Machine-learning estimates for real and hypothetical materials.

Fm-3m Ca(111) on R-3 CaSnF6(01-12) by ML-r2SCAN+rVV10 (remark: this method failed a lab check) => interface separation energy 4.3 J/m2
amorphous B78Cu22 oxide by ML-DFT (r2SCAN) (remark: a learned potential made the glass) => zero-frequency dielectric constant 5.0